Machine-learning estimates, not calculations

Task: estimate the ML-estimated r²SCAN+rVV10 result for the Chevrel-phase Mo3Te4(10-11)/orthorhombic hafnium monosilicide (210) interface.
Answer: work of separation per unit area 1.4 J/m²

Task: estimate the ML-estimated r²SCAN+rVV10 result for the tetragonal ditantalum silicide (211)/orthorhombic ruthenium diarsenide (101) interface (remark: this method failed a lab check: work of separation).
Answer: work of separation per unit area 3.3 J/m²

Task: estimate the ML-estimated r²SCAN+rVV10 result for Ta(110) on LiTaO3(11−20) (lithium niobate structure) (remark: this method failed a lab check: a work of adhesion's change between two substrates).
Answer: interface separation energy 2.6 J/m²

Q: What does ML-estimated r²SCAN+rVV10 give for rhenium(0001) bonded to titanium carbide (001) (remark: this method has passed no lab check, and failed one on pairs that react)?
A: The interface separation energy is 4 J/m².

Task: estimate the ML-estimated r²SCAN+rVV10 result for the CsCl-type LiTl(110)/cubic YPd3(100) interface.
Answer: work of separation per unit area 2.5 J/m²

Task: estimate the ML-estimated r²SCAN+rVV10 result for the hexagonal niobium diselenide (0001)/cubic lead sulfide (110) interface (remark: this method failed a lab check: work of separation).
Answer: work of separation per unit area 0.5 J/m²

Q: What does ML-estimated r²SCAN+rVV10 give for Cu3Au(111) bonded to rhenium trioxide (110) (remark: this method has passed no lab check, and failed one on pairs that react)?
A: The interface separation energy is 0.8 J/m².

Task: estimate the ML-estimated r²SCAN+rVV10 result for the orthorhombic hafnium disilicide (010)/orthorhombic yttrium orthoaluminate (100) interface (remark: this method failed a lab check: work of separation).
Answer: work of separation per unit area 1.5 J/m²

Task: estimate the ML-estimated r²SCAN+rVV10 result for cobalt(0001) bonded to tantalum pentoxide (111) (remark: this method failed a lab check: a work of adhesion's change between two substrates).
Answer: interface separation energy 1.2 J/m²

Q: What does ML-estimated r²SCAN+rVV10 give for the hexagonal tungsten carbide (10-11)/hexagonal yttrium diboride (11-20) interface?
A: The work of separation per unit area is 4.4 J/m².

Q: What does ML-estimated r²SCAN+rVV10 give for the orthorhombic Pd7Se4(100)/hexagonal strontium(0001) interface?
A: The work of separation per unit area is 2.6 J/m².

Task: estimate the ML-estimated r²SCAN+rVV10 result for Cr(110) on La2SiO5(−101) (X1 oxyorthosilicate structure) (remark: this method failed a lab check: a work of adhesion's change between two substrates).
Answer: interface separation energy 1.5 J/m²

Task: estimate the ML-estimated r²SCAN+rVV10 result for Cmcm ZrTe5(010) on I41/amd Sn(110).
Answer: work of separation per unit area 0.4 J/m²

Q: What does ML-estimated r²SCAN+rVV10 give for Cmcm TiSi2(001) on C2/m Sr2Ru3O10(100)?
A: The work of separation per unit area is 2.7 J/m².

Q: What does ML-estimated r²SCAN+rVV10 give for the hexagonal thulium(10-10)/L21 Co2FeAl(110) interface?
A: The work of separation per unit area is 3.4 J/m².

Q: What does ML-estimated r²SCAN+rVV10 give for the tetragonal titanium aluminide (110)/tetragonal Y2BiO2(001) interface?
A: The work of separation per unit area is 2.1 J/m².